Neural-network predictions for real and hypothetical materials (not calculations)

ML-HSE06 run on NaTlO (C2/m) finished: electronic contribution to the dielectric constant = 5.30
ML-r2SCAN+rVV10 run on W(110)/rock salt-type ZrC(001) interface (remark: this method failed a lab check) finished: W_sep = 3.59 J/m²
ML-r2SCAN+rVV10 run on V(110)/rhombohedral perovskite-type LaAlO₃(10−10) interface (remark: this method failed a lab check) finished: W_sep = 2.11 J/m²
ML-r2SCAN+rVV10 run on TaAg2SbTe3O3 (P23) (remark: without LO-TO splitting) finished: highest optical phonon frequency at Γ = 736 1/cm